Surrogate-model predictions

R3m InSe(0001) on Pmn21 Cu2ZnSiS4(010) by estimated r2SCAN+rVV10 -> W_sep 0.3 J m-2